| Crystal | Symmetry | System | Functional | Remark | Result |
|---|---|---|---|---|---|
| Ga2SiS5 | P2 | - | ML-r2SCAN+rVV10 | - | electron effective mass 0.48 m₀ |
| As | R-3m, #166 | Ca in dilute solid solution | ML-r2SCAN+rVV10 | - | solution energy referenced to the solute's elemental chemical potential -1.08 eV |
| YLu4N4 | I4/m, #87 | - | ML-DFT-r2SCAN | - | electron-phonon resistivity at 300 K 22.3 μΩ·cm |
| amorphous Hf0.5Sc0.5O1.5N0.17/InAlAs2 insulator-semiconductor interface | - | - | ML-r2SCAN with hybrid band edges | a learned potential made the glass; this method failed a lab check | conduction band offset (barrier for electrons) 1.68 eV |
| ZrTaSiBO8 | I-4m2, #119 | - | ML-DFT-r2SCAN | - | ε_elec from r2SCAN 4.43 |
| GeMoO5 | P-1, #2 | - | ML-DFT-r2SCAN | - | high-frequency relative permittivity 4.90 |
| Fm-3m PbF2(110) on R-3m Al4C3(0001) | - | - | ML-r2SCAN+rVV10 with HSE06 band edges | - | hole barrier from the film into the substrate -3.18 eV |
| film of BiFeO3 (11-20) [R3c] on Rb2O (111) [Fm-3m] | - | - | ML-r2SCAN+rVV10 with HSE06 band edges | - | hole barrier from the film into the substrate -1.78 eV |
| CrAl35As18P18 | P4/mmm, #123 | (001)-oriented surface | ML-RPBE | - | RPBE-calculated hydrogen adsorption energy ΔE_H* 0.01 eV |
| MgScGaTiO6 | P2/m, #10 | (001)-oriented surface | ML-DFT-r2SCAN | - | surface formation energy 0.81 J/m2 |
| AgPt2Pb | Pmma, #51 | - | ML-DFT-r2SCAN | - | bulk modulus K 127 GPa |
| amorphous As20Ge13S44Se23 | - | - | ML-DFT-r2SCAN | a learned potential made the glass | low-frequency dielectric constant 7.5 |